{"compound": "Ga₁₆Nb₇ReO₃₂", "space_group": "Cm, #8", "method": "ML-r²SCAN", "formation energy [eV/atom]": -2.1}
{"compound": "AsAuSe₂", "space_group": "P3₁21, #152", "system": "(101̄0) surface", "method": "an ML model of the study of adsorption in HSE06+D4 (starting from r2SCAN+rVV10's structures)", "adsorption energy of O by HSE06+D4 [eV]": 2.0}